Predictions of a model fitted to DFT for materials that may not exist

## a-Hf0.6Ta0.4O2.2 deposited on Ga2AsSb
ML-r2SCAN with hybrid band edges results
remark: a learned potential made the glass; this method failed a lab check
conduction band offset (Hf0.6Ta0.4O2.2 minus Ga2AsSb): 2.1 eV

## amorphous Zn0.9La0.1O1.05 on monolayer MoTe2
ML-r2SCAN with hybrid band edges results
remark: a learned potential made the glass; this method failed a lab check
conduction band offset (Zn0.9La0.1O1.05 minus MoTe2): 0.4 eV